Neural-network predictions for materials that may not exist

Cu2TiPd in #123 / ML-DFT (r2SCAN) / Drude plasma frequency 4.1 eV
Gd5Fe2B6 in #166 / ML-DFT (r2SCAN) / Drude plasma frequency 1.9 eV